# Approximate values from a learned model for real and hypothetical materials

monoclinic magnesium vanadium bromide (MgVBr4) (P2/m, monoclinic)
functional: ML-r2SCAN+U+rVV10
distance to the next conduction band of its spin: 0.0 eV

orthorhombic EuOH11B2 (Pnma, orthorhombic)
functional: ML-r²SCAN
distance to the next conduction band of its spin: 0.0 eV

BaNiZnS3 (Pnma)
functional: ML-r2SCAN+rVV10
distance to the next conduction band of its spin: 0.0 eV

monoclinic rubidium yttrium plutonium selenide (Rb2YPuSe4) (P2/m, monoclinic)
functional: ML-r2SCAN+rVV10
distance to the next conduction band of its spin: 0.0 eV

monoclinic OsCs2Cl2F4 (C2/m, monoclinic)
functional: ML-r²SCAN
distance to the next conduction band of its spin: 0.0 eV

Si12H12CoCl8O2 (P21/c)
functional: ML-r2SCAN+rVV10
distance to the next conduction band of its spin: 0.0 eV

Cs2Li2US4 (C2/m)
functional: ML-r2SCAN+rVV10
distance to the next conduction band of its spin: 0.1 eV

cubic nickel germanide (NiGe64) (P-43m, cubic)
functional: ML-r²SCAN
distance to the next conduction band of its spin: 0.1 eV

rhombohedral cesium europium zinc fluoride (Cs4EuZn3F12) (R-3m, rhombohedral)
functional: ML-r²SCAN
distance to the next conduction band of its spin: 1.6 eV

NiCaSi2O6 clinopyroxene
functional: ML-r2SCAN+U
distance to the next conduction band of its spin: 0.0 eV

monoclinic Gd2NI3 (C2/m, monoclinic)
functional: ML-r2SCAN+rVV10
distance to the next conduction band of its spin: 0.4 eV

triclinic magnesium manganese tantalum oxide (Mg3Mn2Ta4O16) (P1, triclinic)
functional: ML-r2SCAN+U
distance to the next conduction band of its spin: 1.2 eV

KFe2UCl8 (P2/m)
functional: ML-r2SCAN+rVV10
distance to the next conduction band of its spin: 0.0 eV

tetragonal PuNCl (P4/nmm, tetragonal)
functional: ML-r2SCAN+rVV10
distance to the next conduction band of its spin: 0.0 eV

orthorhombic copper lanthanum oxide (CuLa4O7) (Cmcm, orthorhombic)
functional: ML-r²SCAN
distance to the next conduction band of its spin: 1.7 eV

orthorhombic Sn2Ag2Cr2Ba7S15 (Fddd, orthorhombic)
functional: ML-r2SCAN+rVV10
distance to the next conduction band of its spin: 0.0 eV

triclinic potassium iron oxide (K8FeO6) (P-1, triclinic)
functional: ML-r2SCAN+U
distance to the next conduction band of its spin: 0.2 eV

Ba2CoTa2O8 (C2/c)
functional: ML-r2SCAN+U
distance to the next conduction band of its spin: 0.1 eV

triclinic MnN3O8 (P-1, triclinic)
functional: ML-r²SCAN
distance to the next conduction band of its spin: 0.3 eV

rhombohedral strontium bismuth iron oxide (SrBi2FeO6) (R3, rhombohedral)
functional: ML-r2SCAN+U
distance to the next conduction band of its spin: 1.6 eV

CuV3O8 (P-1)
functional: ML-r²SCAN
distance to the next conduction band of its spin: 0.1 eV

monoclinic Cs2AgCrC6N6 (P2_1/c, monoclinic)
functional: ML-r²SCAN
distance to the next conduction band of its spin: 0.0 eV

tetragonal Mn2Rb3I2Br5 (I4/mmm, tetragonal)
functional: ML-r2SCAN+U+rVV10
distance to the next conduction band of its spin: 0.0 eV

Rb4U4S9Cl4O3 (Cmm2)
functional: ML-r2SCAN+U
distance to the next conduction band of its spin: 0.0 eV